These calculated values have been blurred a little, so none is exact

1. monoclinic ZrO2 in P21/c, Mg on Zr's site next to Sr on Zr's site: approximate HSE06 (remark: the host may rearrange around Mg_Zr–Sr_Zr(0); the host may rearrange around Mg_Zr–Sr_Zr(-2)) transition level above valence band (0/-2) 0.82 eV
2. Hf0.5Zr0.5O2 in hafnia's polar orthorhombic form, with Hf and Zr in alternate (001) planes, substitutional strontium on the hafnium sublattice beside nitrogen substituting for oxygen: approximate HSE06 ε(+2/+1) above the valence band maximum 1.63 eV
3. h-BN in P63/mmc, Be_B-V_N complex: approximate HSE06 +2/0 level relative to the VBM 0.5 eV